# Neural-network predictions for known or invented materials (not simulated directly)

When the ZnO (000-1)–VGe2 interface is calculated with ML-r²SCAN, the interface energy is 0.92 J m-2.
When Pd5In3 on BeTe(001) is calculated with ML-r²SCAN, the interface energy is 0.82 J m-2.
When the CdTe (001)–Zr2Pd interface is calculated with ML-r²SCAN, the interface energy is 0.10 J m-2.
When the InAlP2 (110)–Ta2Ni interface is calculated with ML-r²SCAN, the interface energy is 0.56 J m-2.
We ran ML-r²SCAN on the Si (110)–YPt2 interface and found that its interface energy is -0.05 J m-2.
We ran ML-r²SCAN on ZrGa2 on InGaP2(001) and found that its interface energy is 0.40 J m-2.
We ran ML-r²SCAN on the BP (001)–Ti3Rh5 interface and found that its interface energy is 1.23 J m-2.
We ran ML-r²SCAN on the ZnSe (001)–ZrMo2 interface and found that its interface energy is 0.24 J m-2.